These calculated values have been blurred a little, so none is exact

Calculations on an O_N substitution next to substitutional Si on the Ga sublattice in alpha-GaN with approximate HSE06 yield a neutral complex dissociation energy of -0.43 eV.
Calculations on Si on the Hf sublattice with substitutional Nb on the Hf site as its nearest neighbour in m-HfO2 with approximate HSE06 (remark: some electrons of Si_Hf(-2) may be the host's own) yield an energy released by the reaction Nb_Hf(-1) + Si_Hf(-2) → Nb_Hf–Si_Hf(-3) of -0.17 eV.
Calculations on the Ta_Hf-V_Hf complex in HfZrO4 (Pc) (an ordered alloy) with approximate HSE06 (remark: the host may rearrange around Ta_Hf–v_Hf(+1); v_Hf(0) can rearrange into a lower defect; the host may rearrange around v_Hf(0); v_Hf can rearrange into a lower defect) yield a binding energy for Ta_Hf(+1) + v_Hf(0) → Ta_Hf–v_Hf(+1) of 0.18 eV.
With approximate HSE06, we obtain for a vacant C site in the first coordination shell of Sc on the Si sublattice in 4H-SiC (P63mc) a reaction energy gain for Sc_Si(-1) + v_C(+1) → Sc_Si–v_C(0) of 2.74 eV.
Calculations on the B_Si-Ti_Hf complex in hafnon (HfSiO4) with approximate HSE06 yield a complex binding energy for total charge -3 of -0.32 eV.
With approximate HSE06, we obtain for S on N's site next to a vacancy of B in BN (F-43m) (remark: S_N–v_B(0) has rearranged away from the named sites) a position of the +1/0 level above the VBM of 0.63 eV.